Formula; Space group; System; Method; Surface energy γ [J m-2]
orthorhombic Al2Fe4Ni3O3 (001) surface; Pmmn; -; ML-r2SCAN meta-GGA; 0.53
monoclinic MoNb2N3 (100) surface; C2/m; -; ML-r2SCAN meta-GGA; 1.61
Mn3ZnF8; R-3; (0001) surface; ML-r2SCAN meta-GGA; 0.54
monoclinic Fe2O2(SO4); C2/c; (010)-oriented surface; ML-r²SCAN+rVV10; 0.81